Predictions of a model fitted to DFT for real and hypothetical materials (not calculations).

Formula	Symmetry	Theory	Enthalpy of formation [eV per atom]
monoclinic As2 Fr2 Ti1	Cm	ML-r2SCAN+rVV10	-0.76